Estimated by a model fitted to DFT

Crystal	Functional	Remark	Interface separation energy [J m-2]
hexagonal Cr2AlC (0001)/orthorhombic GeS (100) interface	estimated r2SCAN+rVV10	this method failed a lab check: work of separation	2.66